Approximate values from a learned model for real and hypothetical materials (not calculations):

With ML-r²SCAN, we obtain for a-In$_{0.5}$Hf$_{0.27}$Ga$_{0.17}$Lu$_{0.06}$O$_{1.64}$ (remark: a learned potential made the glass) a static relative permittivity ε$_r$ of 16.3.
With ML-HSE06, we obtain for Mn2O(AsO4)2 [Pnma] a predicted VBM–CBM gap of 2.36 eV.
With ML-r2SCAN+rVV10, we obtain for tetragonal ordered Mg$_{0.5}$Hg$_{0.25}$Cd$_{0.25}$Se [I-4] a predicted VBM–CBM gap of 1.58 eV.
Calculations on the HfO$_2$ (001) (P4$_2$/nmc)/Sb$_2$Se$_3$ (100) (Pnma) interface with ML-r2SCAN+rVV10 with HSE06 band edges yield a valence band offset E$_v$(film) − E$_v$(substrate) of -2.89 eV.